Surrogate-model predictions

With ML-predicted r2SCAN+rVV10, we obtain for Pm-3m TiRu(110) on Pm-3m SrZrO3(100) (remark: this method failed a lab check: work of separation) a work of separation of 2.29 J/m².

Calculations on TiSi2 (010) [Cmcm] on orthorhombic Gd3NbO7 (010) with ML-predicted r2SCAN+rVV10 (remark: this method failed a lab check: work of separation) yield a work of separation of 0.92 J/m².

Calculations on trigonal SrSb2O6 (10-11) on loellingite FeAs2 (010) with ML-predicted r2SCAN+rVV10 yield a work of separation of 0.99 J/m².

Calculations on trigonal Ta2C (0001) on rhombohedral Pt2Te3 (0001) with ML-predicted r2SCAN+rVV10 yield a work of separation of 2.17 J/m².

Calculations on L12 VIr3 (100) on hexagonal Cd (0001) with ML-predicted r2SCAN+rVV10 yield a work of separation of 3.19 J/m².

Calculations on cubic Ca (110) on hexagonal Hf5Ge3 (10-10) with ML-predicted r2SCAN+rVV10 yield a work of separation of 1.82 J/m².

With ML-predicted r2SCAN+rVV10, we obtain for cubic YIr2 (110) on orthorhombic LaFeO3 (100) (remark: this method failed a lab check: work of separation) a work of separation of 2.41 J/m².

With ML-predicted r2SCAN+rVV10, we obtain for rutile IrO2 (100) on rhombohedral RbLaS2 (10-14) (remark: this method failed a lab check: work of separation) a work of separation of 1.43 J/m².